Surrogate-model predictions

crystal; space group; case; theory; result
α-quartz silica; P3221; pair made of interstitial H and interstitial Cr (H(i)–Cr(i)); surrogate HSE; Eb (positive means attraction) for Cr(i)[+] + H(i)[+] -> (Cr(i)–H(i))[2+] -0.96 eV
monoclinic gallium oxide; -; pair made of interstitial C and In substituting for Ga (C(i)–In(Ga)); ML-estimated HSE; Eb (positive means attraction) for In(Ga)[0] + C(i)[2+] -> (In(Ga)–C(i))[2+] -0.04 eV